Estimated by a model fitted to DFT

When orthorhombic FeB(110) deposited on hexagonal LaGa2(10-11) is calculated with estimated r2SCAN+rVV10, the work of interfacial separation is 2.24 J/m2.
We ran estimated r2SCAN+rVV10 on tetragonal InBi(001) deposited on orthorhombic Pd3Te2(010) and found that its work of interfacial separation is 0.88 J/m2.
We ran estimated r2SCAN+rVV10 on P-3m1 PtSe2(0001) on F-43m BeS(100) (remark: this method failed a lab check: work of separation) and found that its work of interfacial separation is 0.37 J/m2.
When C54 RuAl2(001) deposited on rhombohedral RbHoSe2(10-14) is calculated with estimated r2SCAN+rVV10, the work of interfacial separation is 1 J/m2.
When rhombohedral RbNdSe2(0001) deposited on cubic BaF2(110) is calculated with estimated r2SCAN+rVV10, the work of interfacial separation is 0.3 J/m2.
We ran estimated r2SCAN+rVV10 on tetragonal Nb3Si(100) deposited on orthorhombic HfSi(210) and found that its work of interfacial separation is 3.67 J/m2.
When the interface between Pd(111) and Sr2TiO4(001) (K2NiF4 type) is calculated with estimated r2SCAN+rVV10 (remark: this method failed a lab check: a work of adhesion's change between two substrates), the work of separation (WoS) is 1.12 J/m2.
We ran estimated r2SCAN+rVV10 on rhombohedral perovskite LaCuO3(11-20) deposited on hexagonal Ti(10-11) and found that its work of interfacial separation is 8.02 J/m2.
We ran estimated r2SCAN+rVV10 on P-421c Pd4Se(001) on Pnnm CuSe2(010) and found that its work of interfacial separation is 2.07 J/m2.
We ran estimated r2SCAN+rVV10 on hexagonal Hf(0001) deposited on rhombohedral Bi2Te3(0001) (remark: this method failed a lab check: work of separation) and found that its work of interfacial separation is 2.22 J/m2.
When orthorhombic YGe(010) deposited on MgCu2-type YNi2(111) is calculated with estimated r2SCAN+rVV10, the work of interfacial separation is 2.56 J/m2.
When orthorhombic NiSi(001) deposited on cubic ThO2(111) is calculated with estimated r2SCAN+rVV10 (remark: this method failed a lab check: work of separation), the work of interfacial separation is 1.46 J/m2.
We ran estimated r2SCAN+rVV10 on orthorhombic NiGe(101) deposited on cubic CsCl(110) (remark: this method failed a lab check: work of separation) and found that its work of interfacial separation is 0.38 J/m2.
We ran estimated r2SCAN+rVV10 on cubic LaRu2(100) deposited on cubic LaPb3(100) and found that its work of interfacial separation is 1.98 J/m2.
When hexagonal LaZn5(0001) deposited on monoclinic NbTe2(20-1) is calculated with estimated r2SCAN+rVV10, the work of interfacial separation is 1.16 J/m2.
We ran estimated r2SCAN+rVV10 on α-V3S(110) deposited on cubic SnTe(100) (remark: this method failed a lab check: work of separation) and found that its work of interfacial separation is 1.66 J/m2.